monoclinic copper(II) selenate (CuSeO$_4$) (P2$_1$/c, monoclinic) | ML-DFT (r2SCAN) | hole mass: 7 m_e
hexagonal YAtICl (P6$_3$mc, hexagonal) | ML-r2SCAN+rVV10 | hole mass: 1.2 m_e
triclinic Rb$_4$YV$_2$B$_3$O$_{13}$ (P$\bar{1}$, triclinic) | ML-DFT (r2SCAN) | hole mass: 16 m_e
rhombohedral rubidium manganese trichloride (RbMnCl$_3$) (R$\bar{3}$, rhombohedral) | ML-r2SCAN+U+rVV10 | hole mass: 10 m_e
CsMgPaBiBr11 (Cc) | ML-r2SCAN+rVV10 | hole mass: 6 m_e
monoclinic CsGd$_2$CuTe$_4$ (C2/m, monoclinic) | ML-DFT (r2SCAN) | hole mass: 0.6 m_e
orthorhombic Al$_3$OF$_7$ (Pmn2$_1$, orthorhombic) | ML-DFT (r2SCAN) | hole mass: 9 m_e
orthorhombic BaCu$_2$PtO$_5$ (Immm, orthorhombic) | ML-DFT (r2SCAN) | hole mass: 2.3 m_e
C6H10Ag2I2N2O2 (P-1) | ML-r2SCAN+rVV10 | hole mass: 2.4 m_e
monoclinic Sr$_5$CaBr$_{12}$ (C2/m, monoclinic) | ML-r2SCAN+U+rVV10 | hole mass: 2.3 m_e
monoclinic BaCrSO$_6$ (C2, monoclinic) | ML-DFT (r2SCAN) | hole mass: 10 m_e
hexagonal C$_{11}$H$_{15}$N$_3$O$_3$ (P6$_3$, hexagonal) | ML-r2SCAN+rVV10 | hole mass: 10 m_e
monoclinic Sm$_6$Ge$_4$O$_{17}$ (P2/c, monoclinic) | ML-DFT (r2SCAN) | hole mass: 8 m_e
triclinic Na$_2$LaZn$_2$BiSe$_2$S$_4$ (P$\bar{1}$, triclinic) | ML-r2SCAN+rVV10 | hole mass: 1.1 m_e
monoclinic NaGeCl$_3$ (P2$_1$/c, monoclinic) | ML-HSE06 with spin-orbit coupling where it matters, averaged at 300 K, over all directions | mean hole mass in HSE06: 2.1 mₑ
Ca3Fe2O6 (R-3c) | ML-r2SCAN+U | hole mass: 2.2 m_e
tetragonal MgIrNbO$_6$ (P4$_2$nm, tetragonal) | ML-DFT (r2SCAN) | hole mass: 4 m_e
tetragonal CaMn$_2$As$_2$ (I4/mmm, tetragonal) | ML-DFT (r2SCAN) | hole mass: 0.8 m_e
monoclinic Sr$_4$CaCdTeWO$_{12}$ (Pm, monoclinic) | ML-DFT (r2SCAN) | hole mass: 4 m_e
triclinic Sr$_2$LaWO$_6$ (P$\bar{1}$, triclinic) | ML-r2SCAN+U | hole mass: 6 m_e
monoclinic SrSi$_2$O$_3$S$_2$ (P2$_1$/c, monoclinic) | ML-DFT (r2SCAN) | hole mass: 5 m_e
monoclinic Ca$_2$AgScTe$_4$ (P2/m, monoclinic) | ML-r2SCAN+rVV10 | hole mass: 0.4 m_e
Na₂HNbO₄ (P2₁/c, no. 14) | ML-DFT (r2SCAN) | hole mass: 15 m_e
tetragonal Na$_2$BeI$_4$ (I$\bar{4}$2m, tetragonal) | ML-r2SCAN+rVV10 | hole mass: 1.8 m_e
HoCoO3 (Pnma) | ML-r2SCAN+rVV10, without spin-orbit coupling, averaged at 300 K, over all directions | mean hole mass: 6 mₑ
triclinic SrTi$_2$F$_{11}$ (P$\bar{1}$, triclinic) | ML-DFT (r2SCAN) | hole mass: 13 m_e
cubic Si$_3$SnGe$_2$ (F$\bar{4}$3m, cubic) | ML-DFT (r2SCAN) | hole mass: 0.26 m_e
Zn3AsAt3 (Pmm2) | ML-r2SCAN+rVV10, without spin-orbit coupling, averaged at 300 K | mean hole mass: 0.4 mₑ
orthorhombic LiLa$_3$O$_4$I$_2$ (Amm2, orthorhombic) | ML-DFT (r2SCAN) | hole mass: 1.7 m_e
triclinic C$_5$H$_5$O$_4$Cl (P$\bar{1}$, triclinic) | ML-r2SCAN+rVV10 | hole mass: 6 m_e
C32H24Cl2Ni2N4O6 (P-1) | ML-r2SCAN+rVV10 | hole mass: 15 m_e
rhombohedral Cu$_3$NbSe$_3$S (R3m, rhombohedral) | ML-DFT (r2SCAN) | hole mass: 0.8 m_e